Task: estimate the ML-r²SCAN on a learned potential's paths result for O migration by the vacancy mechanism in GeSn3O8 (Immm) (charge: -2, path: the easiest).
Answer: migration barrier Em 1.32 eV

Task: estimate the ML-hybrid DFT (HSE06) result for KRbGeCl6 (#149).
Answer: predicted Eg 4.19 eV

Q: What does ML-r²SCAN+rVV10 give for the 1L arsenene/Ag(100) interface?
A: The unrelaxed work of separation W_sep is 0.82 J m-2.

Q: What does ML-r²SCAN+rVV10 give for Zn0.77Sc0.23O1.11 glass (remark: a learned potential made the glass)?
A: The formation energy per atom (E_form) is -2.12 eV per atom.

Task: estimate the ML-r²SCAN+rVV10 result for Si0.45B0.39Al0.11Ca0.05O1.7 glass (remark: a learned potential made the glass).
Answer: volumetric mass density 2.17 g/cc

Task: estimate the ML-DFT (r2SCAN) result for Na7SrNp7ZnO15 (#166).
Answer: shear modulus 46.2 GPa

Q: What does ML-hybrid DFT (HSE06) give for Ca2CuO3 (#71)?
A: The predicted Eg is 3.08 eV.

Q: What does ML-r²SCAN+rVV10 with HSE06 band edges give for Fm-3m HfC(100) on R-3m RbNdS2(10-14) (remark: this method failed a lab check; 4f levels left out)?
A: The n-type barrier height is 1.20 eV.

Q: What does ML-r²SCAN+U give for WAs2O7 (P21)?
A: The effective mass of holes is 5.6 m_e.

Q: What does ML-r²SCAN+rVV10 give for amorphous Sn44In24S18Zn14 oxide (remark: a learned potential made the glass)?
A: The formation energy per atom (E_form) is -1.81 eV per atom.

Q: What does ML-r²SCAN+rVV10 give for GaAl7Sb8 (#156) (temperature: 300)?
A: The Tr(κL)/3 of the isotopically pure material at room temperature (BTE, r2SCAN functional) is 41 W m⁻¹ K⁻¹.

Q: What does ML-DFT (r2SCAN) give for a neutral V_Co center in LaMgCo2 (#194) (Co-rich conditions)?
A: The formation enthalpy is 0.65 eV.

Q: What does ML-r²SCAN+rVV10 give for Y3(PO4)2·8H2O (#12)?
A: The ΔEf is -1.89 eV per atom.

Task: estimate the ML-DFT (r2SCAN) result for MoNiPtAl (#216).
Answer: ΔEf -0.36 eV per atom

Q: What does ML-r²SCAN+rVV10 with HSE06 band edges give for Au on Te's site in Nb2SiTe4 (P21/c) (remark: further charges may be stable)?
A: The charge-state transition level (0/−) referenced to the VBM is 0.16 eV.

Q: What does ML-DFT (r2SCAN) give for amorphous W59Zn41 (remark: a learned potential made the glass)?
A: The formation energy per atom (E_form) is 0.40 eV per atom.

Q: What does ML-r²SCAN+rVV10 give for amorphous 43.2SnO2-33SiO2-13.6Ga2O3-10.2HfO2 (mol%) (remark: a learned potential made the glass)?
A: The elastic modulus (E) is 101 GPa.

Q: What does ML-HSE06+D3 give for CsAl3As2Te2 (I-4m2)?
A: The ΔEf is -0.69 eV per atom.

Q: What does ML-DFT (r2SCAN) give for dilute-limit Co incorporation in Zr (#191)?
A: The heat of solution with respect to the pure elemental solute is 0.89 eV.

Task: estimate the ML-DFT (r2SCAN) result for Ra2ScO3Br (#129).
Answer: electron effective mass m* 0.51 m_e

Q: What does ML-r²SCAN+rVV10 give for MgMnSn3SbS2Br9 (P-1)?
A: The effective mass of holes is 1.99 m_e.

Q: What does ML-r²SCAN, quasi-harmonic to first order give for Pd4Au3F3 (Pm)?
A: The mean linear thermal expansion coefficient at room temperature from r2SCAN is 14.9 ×10⁻⁶ K⁻¹.

Task: estimate the ML-DFT (r2SCAN) result for Sc12Al11AsN24 (10-1) (#6).
Answer: surface energy per unit area 1.63 J m-2

Q: What does ML-DFT (r2SCAN) give for RhSn2 on Cd2SeTe(001)?
A: The interfacial energy per unit area (γ_int) is 0.74 J m-2.